Rough figures, taken from calculations and perturbed at random

The nearest-neighbour pair of one S atom in place of a host O atom and one La atom in place of a host Hf atom in monoclinic HfO2 was studied in approximate HSE06 (remark: a level of La_Hf–S_O may be missing), where its defect-pair binding energy for La_Hf(-1) + S_O(0) → La_Hf–S_O(-1) equals 0.47 eV.